Estimates, from a fitted model

For each compound: ML-estimated enthalpy of formation ΔH_f [eV/atom]; ML-estimated isotropic shear modulus [GPa]; ML-estimated Debye temperature [K]; ML-estimated melting point [kelvins]
dibromine pentoxide = 0.03, 11.4, 222, 378
CoW2 = 0.04, 124, 376, 2296
K4O5C3N2 = -1.47, 11.8, 288, 811
CsCu3Se2 = -0.55, 15.1, 184, 1084
Ba6Be11F34 (space group P-1) = -3.83, 26.9, 359, 988
BaBi = -1.05, 16.2, 140, 1361
FeAlF6 = -3.21, 45.6, 487, 1060
ZrC0.893As0.047 = -1.06, 157, 668, 3371
Co2Te7 = -0.17, 44.9, 256, 1058
SnPtO4 = -1.28, 96, 459, 1702
FeZn3 = -0.04, 51, 355, 1091
Pt7Rh (space group Fm-3m) = 0.01, 70, 246, 1878
Ag2FeGeS4 = -0.42, 20.0, 244, 1101
BrNO = 0.08, 5.5, 148, 263
Mn2Sm2O7 = -2.89, 97, 528, 1982
InCu = -0.07, 33.1, 253, 784
TaAlB = -0.52, 138, 509, 2386
PtMoN = -0.31, 115, 388, 1655
Ag4Ce2Ge3O12 = -1.89, 27.7, 287, 1250
CaPN2 = -1.19, 75, 606, 1701
BrN = 0.23, 4.25, 117, 237
Pb2EuO5 = -1.82, 47.4, 274, 1512
NiCoTi2 = -0.40, 48.4, 362, 1573
Ca11Re4Cl24 = -2.15, 14.1, 224, 951